Estimates from a network trained on simulations (not calculations):

Rb7Ni3SbS8 (space group Ibam) by ML-r2SCAN+rVV10 → vibrational energy at 0 K 28 meV/atom
Mo1 N1 Re1 (space group P6₃mc) by ML-r2SCAN meta-GGA → vibrational energy at 0 K 58 meV/atom